Estimated by a model fitted to DFT

{"formula": "I-42m Cu2CdSiTe4(001) on R-3m NaInS2(10-14)", "xc": "estimated r²SCAN+rVV10", "interfacial work of separation [J/m²]": 0.44}
{"formula": "AcOBr(001) (P4/nmm) grown on KMgF3(100) (Pm-3m)", "xc": "estimated r²SCAN+rVV10", "interfacial work of separation [J/m²]": 0.25}
{"formula": "Au(111) in contact with CeO2(111) (fluorite type)", "xc": "estimated r²SCAN+rVV10", "remark": "this method failed a lab check: a work of adhesion's change between two substrates", "interfacial work of separation [J/m²]": 0.67}
{"formula": "P63/mmc Tm(0001) on P63/mcm Nb5N6(0001)", "xc": "estimated r²SCAN+rVV10", "interfacial work of separation [J/m²]": 3.32}
{"formula": "NbC(100) (Fm-3m) grown on Tm(0001) (P63/mmc)", "xc": "estimated r²SCAN+rVV10", "interfacial work of separation [J/m²]": 3.02}
{"formula": "ZrN(100) (Fm-3m) grown on Hf3Si2(100) (P4/mbm)", "xc": "estimated r²SCAN+rVV10", "interfacial work of separation [J/m²]": 2.68}
{"formula": "CoPt(100) (P4/mmm) grown on GaAs(110) (F-43m)", "xc": "estimated r²SCAN+rVV10", "remark": "this method failed a lab check: work of separation", "interfacial work of separation [J/m²]": 2.26}
{"formula": "InGaP2(100) (P-4m2) [zincblende (110)] grown on SrCN2(11-20) (R-3m)", "xc": "estimated r²SCAN+rVV10", "interfacial work of separation [J/m²]": 0.8}
{"formula": "HfB12(111) (Fm-3m) grown on MgB2(10-11) (P6/mmm)", "xc": "estimated r²SCAN+rVV10", "interfacial work of separation [J/m²]": 3.53}
{"formula": "LaGa2(0001) (P6/mmm) grown on TiRu(111) (Pm-3m)", "xc": "estimated r²SCAN+rVV10", "interfacial work of separation [J/m²]": 4.41}
{"formula": "P63/mmc Os(0001) on Fd-3m Si(100)", "xc": "estimated r²SCAN+rVV10", "remark": "this method failed a lab check: work of separation", "interfacial work of separation [J/m²]": 3.63}
{"formula": "Ir2P(111) (Fm-3m) grown on Ti2O(01-11) (P-3m1)", "xc": "estimated r²SCAN+rVV10", "interfacial work of separation [J/m²]": 3.9}
{"formula": "Ru(10-10) (P63/mmc) grown on MgAs4(100) (P41212)", "xc": "estimated r²SCAN+rVV10", "remark": "this method failed a lab check: work of separation", "interfacial work of separation [J/m²]": 2.9}
{"formula": "F-43m CdS(110) on Pna21 BiInO3(100)", "xc": "estimated r²SCAN+rVV10", "interfacial work of separation [J/m²]": 0.97}
{"formula": "Ti2InN(0001) (P63/mmc) grown on Pt2Si(100) (I4/mmm)", "xc": "estimated r²SCAN+rVV10", "interfacial work of separation [J/m²]": 4.82}
{"formula": "Fddd TiSi2(111) on P-3m1 TiTe2(0001)", "xc": "estimated r²SCAN+rVV10", "interfacial work of separation [J/m²]": 0.52}